ML-r2SCAN meta-GGA gives monoclinic RhAg₆Ga₅Sc₃Zr₃ (space group C2/m) a Debye temperature of 306 K.
ML-r2SCAN+rVV10 gives orthorhombic AgYSSe (space group Cmm2) a Debye temperature of 280 K.
ML-r2SCAN meta-GGA gives V2CuZn3 (space group P63/mmc) a Debye temperature of 456 K.
ML-r2SCAN+rVV10 gives tetragonal Ag₃K₃As₂ (space group I4₁md) a Debye temperature of 192 K.
ML-r2SCAN meta-GGA predicts that tetragonal ZnReNb₂ (space group P4/mmm) has a Debye temperature of 369 K.
ML-r2SCAN meta-GGA gives monoclinic Au₂Ba₃Si₄ (space group C2/m) a Debye temperature of 256 K.
ML-r2SCAN meta-GGA predicts that CaMg2Ga2 (space group I4/mmm) has a Debye temperature of 332 K.
ML-r2SCAN meta-GGA predicts that tetragonal PdSrSi (space group I-4m2) has a Debye temperature of 270 K.
ML-r2SCAN meta-GGA gives Nb2Ni3Ga (space group C2) a Debye temperature of 439 K.
ML-r2SCAN+rVV10 gives orthorhombic PtCsS₆ (space group Imm2) a Debye temperature of 159 K.
ML-r2SCAN+U predicts that triclinic NiFe₄Ca₂As₃O₁₆ (space group P-1) has a Debye temperature of 456 K.
ML-r2SCAN meta-GGA predicts that triclinic W₂AgGdO₈ (space group P-1) has a Debye temperature of 324 K.